Task: estimate the ML-r²SCAN on a learned potential's paths result for Sn migration by the interstitial mechanism in Sn (Im-3m) (path: the easiest).
Answer: migration energy barrier 0.0 eV

Task: estimate the ML-r²SCAN result for S4Ni7Ge (P-3m1).
Answer: elastic shear modulus 45 GPa

Q: What does ML-r²SCAN give for Ba3LaCuAs4 (P2_1/m, no. 11)?
A: The estimated band gap is 0.0 eV.

Task: estimate the ML-r²SCAN result for CuRh14Ga (Amm2, no. 38).
Answer: plasma energy 4.0 eV

Q: What does ML-HSE give for a (130)-oriented Ga2SnTe4 surface (I4, no. 79) (from the bulk band edges)?
A: The E_vac − E_VBM is 5.3 eV.

Task: estimate the ML-r²SCAN+rVV10 result for Ta(110) on VB(111) (CrB structure) (remark: this method failed a lab check).
Answer: work of separation W_sep 5.3 J m-2

Task: estimate the ML-r²SCAN result for Y3BeCrTe7 (P6_3, no. 173) (remark: without LO-TO splitting).
Answer: ω_max(Γ) 413 cm^-1

Q: What does ML-r²SCAN give for a (211)-oriented Ti3Pd2 surface (P4/mbm, no. 127)?
A: The γ_surf is 1.9 J m-2.

Task: estimate the ML-RPBE result for a (001)-oriented In3Ta22Hg5 surface (P4, no. 75).
Answer: energy of oxygen adsorption with the revised Perdew–Burke–Ernzerhof (RPBE) functional 1.2 eV

Task: estimate the ML-r²SCAN result for Na3HgF6 (R3, no. 146).
Answer: bulk modulus B 43 GPa

Task: estimate the ML-r²SCAN+rVV10 result for amorphous (Na2O)0.351(TeO2)0.649 (remark: a learned potential made the glass).
Answer: ΔE_form -1.5 eV atom⁻¹

Task: estimate the ML-r²SCAN result for a dilute Cu impurity in elemental silver.
Answer: solution enthalpy referenced to the pure solute element 0.4 eV